# Estimates from a network trained on simulations (not simulated directly)

| compound | space group | case | functional | remark | result |
|---|---|---|---|---|---|
| C2/m As2Te3(001) on Fm-3m CaS(100) | - | - | ML-r²SCAN+rVV10 with HSE06 band edges | - | VBO (As2Te3 relative to CaS) 1.00 eV |
| In2Te3Se2 | C2/m | Se vacancy | ML-r²SCAN with HSE06 band edges | further charges may be stable | (0/−1) level relative to the valence band maximum 1.01 eV |